# Estimates from a network trained on simulations (not simulated directly)

As₆Cr₂FeTe₂(210) slab (P2₁3) by ML-r²SCAN -> VBM depth below vacuum 4.91 eV
NaHf₂C₃ (sodium hafnium carbide) (Immm) by ML-r²SCAN -> incompressibility 118 GPa